According to ML-r2SCAN+U, Ni9MnO10 in C2/m has a distance to the next valence band of its spin of 0.081 eV.
According to ML-r2SCAN+U, V5InHg6O17 in C2/m has a distance to the next valence band of its spin of 0.087 eV.
At the ML-r2SCAN+rVV10 level, Cs2Li2PuSe4 in C2/m shows a distance to the next valence band of its spin of 0.106 eV.
According to ML-r2SCAN+U, OsO(AsO4) in C2/c has a distance to the next valence band of its spin of 0.003 eV.